Predictions of a model fitted to DFT for known or invented materials.

Task: estimate the ML model of a dielectric-dependent hybrid + spin-orbit coupling result for the β-Al0.25In0.5Ga1.25O3/β-(Al0.75Ga0.25)2O3 interface on a (−201) β-Al0.75Ga1.25O3 substrate (remark: this method failed a lab check).
Answer: electron barrier from the first layer into the second 1.39 eV

Task: estimate the ML model of a dielectric-dependent hybrid + spin-orbit coupling result for PbZr0.25Ti0.75O3/LaAl0.25Ga0.75O3 on SrTiO3(001) (remark: this method failed a lab check).
Answer: electron barrier from the first layer into the second 2.25 eV

Q: What does an ML model of a dielectric-dependent hybrid + spin-orbit coupling give for the LaScO3/PbSnO3 interface on a (001) Ca0.5Pb0.5SnO3 substrate (remark: this method failed a lab check)?
A: The electron barrier from the first layer into the second is -2.54 eV.

Q: What does an ML model of a dielectric-dependent hybrid + spin-orbit coupling give for the β-(Al0.125Ga0.875)2O3/β-Al0.25In0.5Ga1.25O3 interface on a (−201) β-Ga2O3 substrate (remark: this method failed a lab check)?
A: The electron barrier from the first layer into the second is -0.22 eV.

Task: estimate the ML model of a dielectric-dependent hybrid + spin-orbit coupling result for the SrSnO3/KTa0.75Nb0.25O3 interface on a (001) BaZr0.75Hf0.25O3 substrate (remark: this method failed a lab check).
Answer: electron barrier from the first layer into the second -0.12 eV

Task: estimate the ML model of a dielectric-dependent hybrid + spin-orbit coupling result for the LaGaO3/SrHf0.75Sn0.25O3 interface on a (001) SrSnO3 substrate (remark: this method failed a lab check).
Answer: electron barrier from the first layer into the second 0.80 eV

Task: estimate the ML model of a dielectric-dependent hybrid + spin-orbit coupling result for the YAl0.5In0.5O3/BiScO3 interface on a (001) LaScO3 substrate (remark: this method failed a lab check).
Answer: electron barrier from the first layer into the second -1.45 eV

Q: What does an ML model of a dielectric-dependent hybrid + spin-orbit coupling give for the LaScO3/BiGa0.75In0.25O3 interface on a (001) SrSnO3 substrate (remark: this method failed a lab check)?
A: The electron barrier from the first layer into the second is -2.03 eV.